None of the values below was calculated or measured; each is a machine-learned estimate of what the named method would yield. Some random noise has been added.

Question: For ZrC(001) (rock salt structure) covered first with C at a dose of 9.9e14 cm^-2 and then with Tl(0001) (remark: not checked against measurements), what is the interfacial work of separation in surrogate r2SCAN? Answer: 0.5 J/m².
Surrogate HSE06 predicts the interstitial trapping energy (energy before capture minus energy after, neutral charge states throughout) for a single Ag interstitial trapped by the vacancy-centred C2V cluster in diamond cubic Si to be 4.3 eV.
The surrogate HSE06 binding energy (positive if they attract) (between neutral defects) for interstitial Ag next to interstitial W in 4H-SiC (P63mc) is 2.1 eV.
The film-substrate work of separation (including relaxation, with the impurity remaining on the surface where it is more stable) that surrogate r2SCAN assigns to a film of Cr(110) on Si2N2O(010) (sinoite structure) with N at 9.3 atoms per nm² at the interface (remark: not checked against measurements) is 1.6 J/m².
Evaluating the binding energy (positive if they attract) (between neutral defects) for the bismuth–niobium complex (Bi_O–Nb_In) in bixbyite In₂O₃ (Ia3̄, No. 206) with surrogate HSE06 gives 0.0 eV.
Estimated E_b (isolated defects minus complex) for neutral pair from neutral constituents for the gallium–sodium complex (Ga(Ge)–Na(Si)) in zinc-blende SiGe (F-43m, long-range-ordered alloy) (surrogate HSE06): 1.3 eV.
The predicted E_bind (positive if bound) for neutral pair from neutral constituents for interstitial B next to interstitial Hf in α-quartz SiO2 (P3221), using surrogate HSE06, is 2.5 eV.
The value we adopt for the surrogate HSE06 binding energy Eb for neutral pair from neutral constituents (positive means attraction) of Al_i-Zn_Si in zinc-blende GeSi (compositionally ordered alloy) is 2.2 eV.
In surrogate r2SCAN, the work of separation (relaxed, with the impurity staying on whichever surface gives the lower energy) associated with the Nb(110)/HfO2(101) (tetragonal zirconia structure) interface with 5.9 atoms of B per square nanometre (remark: not checked against measurements) is 1.1 J/m².
Note that the surrogate r2SCAN segregation energy per dopant atom for the Ir2Si/Si(110) interface with one Bi atom in place of a host Si atom (remark: an idealized interface) is -1.2 eV.
At the surrogate HSE06 level, the association energy (neutral defects, positive means attraction) for Ba on Ga's site next to C on As's site in zinc-blende GaAs (F-43m) is about 0.5 eV.
As for N on Ge's site next to Nb on Ge's site in zinc-blende SiGe (F-43m, an ordered alloy), the binding energy Eb for neutral defects (> 0 is attractive) with surrogate HSE06 comes out at 1.0 eV.
The pair binding energy (neutral defects, positive = bound) obtained with surrogate HSE06 for C_Ge-W_i in zincblende GeSi (an ordered alloy) is 0.27 eV.
Note that the surrogate HSE06 complex binding energy for neutral defects (isolated defects minus complex) for Sb on Ti's site next to interstitial H in rutile TiO2 (P42/mnm) is 1.05 eV.
Entry for the interface between Ni(001) and TiN(001) (rock salt structure) containing an amount of B equivalent to 0.77 ML (remark: not checked against measurements): surrogate r2SCAN relaxed separation energy per unit area = 2.2 J/m².
Using surrogate r2SCAN, we find that the best-site segregation energy (interface minus semiconductor interior) for one B atom in place of a host Si atom sitting between the ScIr film and the SiGe(110) surface (remark: an idealized interface) is about -0.2 eV.
Surrogate r2SCAN | one F atom in an interstitial position at the interface of Ge(110) with an overlayer of Ni3Sn4 (relaxed from COD 2106093) (remark: an idealized interface) | best-site segregation energy | -0.9 eV
Entry for a single C interstitial at the interface of Si(110) with an overlayer of HfMo2 (remark: an idealized interface): surrogate r2SCAN interfacial dopant segregation energy = -2.94 eV.
